Surrogate-model predictions

- 3C-SiC [F-43m], nearest-neighbour configuration of one Al atom in place of a host Si atom and As occupying one C site: estimated HSE06 defect-pair binding energy for Al_Si(-1) + As_C(+1) → Al_Si–As_C(0) 0.56 eV
- diamond cubic Si [Fd-3m], N on the Si sublattice and an interstitial Cr atom on neighbouring sites: ML-HSE06 binding energy with the Fermi level at mid-gap 1.53 eV
- zircon-type ZrSiO4, Cu_Si substitutional defect in the first coordination shell of Al on the Si sublattice: ML-estimated HSE06 fixed-charge binding energy (q = -4) -0.84 eV
- tetragonal SrTiO3, In substituting for Ti next to the Y-on-Sr substitution: ML-predicted HSE06 E_B (neutral) 3.01 eV
- diamond (C), Ca_C substitutional defect adjacent to one P atom in place of a host C atom: ML-HSE06 charge-conserving binding energy for Ca_C(-2) + P_C(+1) → Ca_C–P_C(-1) 1.62 eV
- rutile SnO2, nearest-neighbor pair of an In atom occupying a Sn site and a Ca atom occupying a Sn site: estimated HSE06 stabilization energy of the pair in Ca_Sn(0) + In_Sn(0) → Ca_Sn–In_Sn(0) 0.95 eV
- α-quartz SiO2, beryllium on the silicon site beside aluminum in place of one silicon atom: ML-estimated HSE06 defect-pair binding energy for Al_Si(-1) + Be_Si(0) → Al_Si–Be_Si(-1) 0.84 eV
- 2H-MoS2 [P63/mmc], I at a S site next to an extra, interstitial H atom: estimated HSE06 energy released by the reaction I_S(+1) + H_i(-1) → I_S–H_i(0) 0.65 eV
- monoclinic ZrO2, Ga_Zr substitutional defect and the O_i defect side by side: ML-HSE06 neutral binding energy 1.12 eV
- 2H-AlN, Ti occupying one Al site in the first coordination shell of Mn at a site normally held by Al: estimated HSE06 Fermi-level-dependent binding energy at the conduction band's bottom -0.28 eV
- hafnon, HfSiO4, single Ba atom replacing Si adjacent to Y on the Hf sublattice: estimated HSE06 binding energy of the +2 complex 0.52 eV
- monoclinic HfO2 [P21/c], Be atom at an interstitial site paired with a F_i interstitial: estimated HSE06 association energy for Be_i(+2) + F_i(0) → Be_i–F_i(+2) 0.29 eV
- hexagonal BN, Zn_B-Fe_i complex: ML-HSE06 binding energy (positive if they attract) (Zn_B(0) + Fe_i(+1) → Zn_B–Fe_i(+1)) 2.52 eV
- wurtzite GaN, complex of substitutional Cl on the N sublattice and a Cu interstitial: surrogate HSE06 binding energy (positive if they attract) (Cl_N(0) + Cu_i(+1) → Cl_N–Cu_i(+1)) 1.25 eV
- cubic GaP, Si-on-P substitution and an interstitial Be atom on neighbouring sites: ML-HSE06 binding energy (positive if they attract) (between neutral defects) 1.69 eV
- anatase (TiO2), F_O-Fe_Ti pair: estimated HSE06 binding energy (positive if they attract) (Fermi level at the conduction band's bottom) 0.35 eV
- β-Si3N4, substitutional Li on the Si site paired with the O_i defect at nearest-neighbour distance: estimated HSE06 binding energy when E_F lies at the valence band's top 1.98 eV
- hexagonal La2O3 [P-3m1], nearest-neighbour pair of one Ba atom in place of a host La atom and a single Y atom replacing La: ML-predicted HSE06 charge-neutral pair binding energy 0.24 eV
- ZB GaAs, interstitial Fe paired with a N atom at an interstitial site: ML-HSE06 pair binding energy (Fe_i(+1) + N_i(0) → Fe_i–N_i(+1)) 0.73 eV
- InGaZnO4 [P2/m], first-neighbour pair formed by F substituting for O and Si occupying one In site, an ordered alloy: ML-estimated HSE06 binding energy (attraction positive) for F_O(+1) + Si_In(+1) → F_O–Si_In(+2) 0.01 eV
- theta-Al2O3, complex of a Te atom occupying an O site and substitutional W on the Al sublattice: estimated HSE06 binding energy of the neutral pair 0.84 eV
- cubic Y2O3 [Ia-3], single O vacancy as a nearest neighbour of the C_O substitutional defect: ML-HSE06 binding energy (positive if they attract) (Fermi level at mid-gap) 0.5 eV
- In0.5Ga0.5As, with In and Ga in alternate (001) planes (the real alloy is mostly random), Cl at an As site paired with a Lu_Ga substitution: estimated HSE06 neutral-state association energy 0.54 eV
- HfZrO4 [Pc], complex of silicon at a zirconium site and a chromium interstitial, an ordered alloy: ML-predicted HSE06 binding energy of the pair in charge state -1 1.17 eV